# Properties predicted by machine learning for materials that may not exist (not calculations)

1. monoclinic BiRb13As12 (C2/m, No. 12): ML-r²SCAN electronic part of the relative permittivity at the r²SCAN level 5.82
2. CuAu2AsO4 (P1): ML-HSE06 ion-clamped dielectric constant 5.53
3. orthorhombic RuAsSe (P222_1, No. 17): ML-r²SCAN electronic part of the relative permittivity at the r²SCAN level 18.8
4. monoclinic Al2MgF8 (C2/m, No. 12): ML-HSE06 ion-clamped dielectric constant 1.93
5. trigonal SnTl2P2S6 (P-3, No. 147): ML-HSE06 ion-clamped dielectric constant 6.59
6. Li4NiHfO6 (C2): ML-r2SCAN0 ion-clamped dielectric constant 4.45
7. ZnHgAuAlO4 (P2/m): ML-r²SCAN electronic part of the relative permittivity at the r²SCAN level 6.68
8. CaAl6Te2O14 (P63cm): ML-PBEsol+U ion-clamped dielectric constant 3.85
9. monoclinic In4MnHgS8 (Cm, No. 8): ML-r2SCAN+rVV10 and PBEsol+U ion-clamped dielectric constant 7.31
10. orthorhombic SnHfS3 (Pnma, No. 62): ML-r²SCAN electronic part of the relative permittivity at the r²SCAN level 8.00
11. orthorhombic iron(II) selenate (Ima2, No. 46): ML-r²SCAN electronic part of the relative permittivity at the r²SCAN level 3.74
12. orthorhombic NdAsS3 (Pna2_1, No. 33): ML-r²SCAN ion-clamped dielectric constant 8.3
13. tetragonal Zn3BN3 (P4/mmm, No. 123): ML-r²SCAN electronic part of the relative permittivity at the r²SCAN level 5.82
14. BaSrGeO4 (P212121): ML-r²SCAN ion-clamped dielectric constant 3.40
15. CsHTeOF4 (P21): ML-r²SCAN ion-clamped dielectric constant 2.31
16. Mg2Zn2Te3Se (C2): ML-r2SCAN and r2SCAN+rVV10 ion-clamped dielectric constant 6.01
17. triclinic Rh2Na2GeSe6 (P1, No. 1): ML-r2SCAN and r2SCAN+rVV10 ion-clamped dielectric constant 9.8
18. monoclinic Sb2MoO6 (C2/c, No. 15): ML-r2SCAN+U and HSE06 ion-clamped dielectric constant 4.94
19. tetragonal SnMnLi2S4 (I-4, No. 82): ML-r2SCAN and HSE06 ion-clamped dielectric constant 4.51
20. orthorhombic magnesium telluromolybdate (P2_12_12, No. 18): ML-r²SCAN electronic part of the relative permittivity at the r²SCAN level 4.25
21. orthorhombic La2Hg2O5 (Cmcm, No. 63): ML-HSE06 ion-clamped dielectric constant 4.24
22. triclinic Mo4SrBa3O16 (P1, No. 1): ML-HSE06 ion-clamped dielectric constant 3.23
23. trigonal HInLu2O8 (P-3, No. 147): ML-HSE06 ion-clamped dielectric constant 3.31
24. triclinic Sn8Al15SbO32 (P1, No. 1): ML-HSE06 ion-clamped dielectric constant 3.45